Estimates for ideal, clean interfaces

ML-estimated r²SCAN+rVV10 predicts that Pnnm CaBr2(110)/Immm LiC(101) has an interface separation energy of 0.23 J/m².

ML-estimated r²SCAN+rVV10 gives a Pt(111)/MgWO4(−111) (wolframite type) stack (remark: this method failed a lab check: a work of adhesion's change between two substrates) a work of interfacial separation per unit area of 0.9 J/m².

ML-estimated r²SCAN+rVV10 predicts that Al(111) on N-ended Ta2N(0001) (ε-Fe2N structure) (remark: this method has passed no lab check, and failed one on pairs that react) has a work of interfacial separation per unit area of 2.11 J/m².

ML-estimated r²SCAN+rVV10 gives P63/mmc WB2(0001)/R-3m Ba3As2O8(0001) (remark: this method failed a lab check: work of separation) an interface separation energy of 0.5 J/m².